| crystal | space group | functional | electronic contribution to the dielectric constant |
|---|---|---|---|
| KSr4Cu5O12 | P1 | ML-PBEsol+U | 7.02 |
| Cs3Er2I9 | P63/mmc | ML-r2SCAN and r2SCAN+rVV10 | 3.58 |